Estimates, from a fitted model

Columns: ML-estimated band gap [eV]; ML-estimated enthalpy of formation from the elements [eV/atom]; ML-estimated temperature of fusion [kelvins]; ML-estimated Debye temperature [K]
SbIrYO4F: 1.94 -2.2 1457 314
Pb₀.₂₇Sn₀.₇Se₀.₃Te₀.₇₃: 0.10 -0.36 1050 190
MgNbTe₂P: 0.64 -0.75 1385 231
Mg₁.₉Fe₀.₁SiO₄: 5.09 -3.1 1937 751
RbCu₂Cl₃: 4.14 -1.2 534 163
Zn₀.₉₈₂Hg₀.₀₂Se₀.₉₇As₀.₀₂₈: 2.38 -0.8 1611 269
Sb₂Se₂.₉₉S₀.₀₁: 1.15 -0.26 865 175
CsAl0.4W1.6O6: 3.62 -2.4 1283 293